Rough figures, taken from calculations and perturbed at random.

We report the approximate r2SCAN (Ansatz, on VASP's structure) shift of the electron barrier for sample 1 of the contact of amorphous Ti0.50Ge0.50 on germanium with Ge replaced by B at plane 3, site 2 (4 Ge neighbours) as 0.3 eV.
Going by approximate r2SCAN (VASP, relaxed), the shift of the electron barrier for sample 21 of the contact of amorphous Ti0.50Si0.50 on silicon with Si replaced by B at plane 3, site 1 (4 Si neighbours) should be 0.53 eV.
The shift of the electron barrier obtained with approximate r2SCAN (Ansatz, unrelaxed, k points: 4) for sample 26 of the contact of amorphous Ti0.50Si0.50 on silicon with Si replaced by As at plane 3, site 4 (4 Si neighbours) is about -0.20 eV.
The approximate HSE06+SOC number for the shift of the electron barrier of Se for Si in plane 3 (site 2, with 4 Si as neighbours) at a contact of amorphous Ni0.50Si0.50 on Si, sample 4 is about -1.0 eV.
Modelling the P-for-Si substitution at plane 5, site 3 (4-fold coordinated by Si) in wide sample 3 of the a-Ti0.50Si0.50-on-Si contact with approximate r2SCAN (VASP, unrelaxed), one finds that the shift of the electron barrier is -0.29 eV.
For sample 2 of the contact of amorphous Mo0.33Si0.67 on silicon with Si replaced by In at plane 2, site 4 (4 Si neighbours), we find the approximate r2SCAN (VASP, relaxed) shift of the electron barrier to be about 0.1 eV.
In approximate r2SCAN (VASP, unrelaxed), the shift of the electron barrier associated with antimony replacing silicon at site 2 (surrounded by 2 Ti and 2 Si) in atomic plane 1 of sample 10 of an amorphous Ti0.50Si0.50 contact on silicon is about -0.2 eV.
Applied to the Sb_Si defect with 1 Ti and 4 Si in its coordination shell at site 2 in plane 1 of the Si/a-Ti0.50Si0.50 junction (wide sample 9), approximate r2SCAN (VASP, unrelaxed) gives the shift of the electron barrier as -0.01 eV.
Checked the approximate r2SCAN (VASP, unrelaxed, spin orbit: False) shift of the electron barrier for sample 4 of the contact of amorphous Ti0.33Si0.67 on silicon with Si replaced by Sb at plane 2, site 2 (4 Si neighbours) and got about -0.47 eV.
Applied to sample 11 of the contact of amorphous Ti0.50Si0.50 on silicon with Si replaced by Ga at plane 3, site 1 (4 Si neighbours), approximate r2SCAN (VASP, relaxed, k points: 4) gives the shift of the electron barrier as 0.2 eV.
